# Learned estimates of DFT results for materials that may not exist (not simulated directly)

[ML-DFT-r2SCAN] Au4 Cu5 La19 Zr9 (P1, No. 1), (-122) slab: surface energy = 1.0 J/m2
[ML-r2SCAN+rVV10] SnSi7 (Cmcm), (130) surface: surface energy = 1.4 J/m2
[ML-DFT-r2SCAN] Zr3Mn2Pt4 (P-1), (014) surface: surface energy = 1.9 J/m2
[ML-DFT-r2SCAN] Cs3 Sb2 (Pnma, No. 62), (001) slab: surface energy = 0.2 J/m2
[ML-DFT-r2SCAN] C2 Ca1 Cd1 O6 (C2, No. 5), (001) slab: surface energy = 0.6 J/m2
[ML-DFT-r2SCAN] Be4 P2 S3 Sn1 (I-4m2, No. 119), (001) slab: surface energy = 0.9 J/m2
[ML-DFT-PBEsol] Ni8Si2Sb (C2/m), (101) surface: surface energy = 1.9 J/m2
[ML-DFT-PBEsol] Ir1 O4 Ti1 (I-4m2, No. 119), (112) slab: surface energy = 1.2 J/m2